Neural-network predictions for known or invented materials (not calculations):

Compound & Symmetry & System & Theory & Remark & Transition level above valence band (+1/0) [eV] \\
\hline
Ga₃Sn₅F₁₉ & I4cm & iron substitutional on gallium (Fe_{Ga}) & ML-HSE06 hybrid DFT & further charges may be stable & 0.7 \\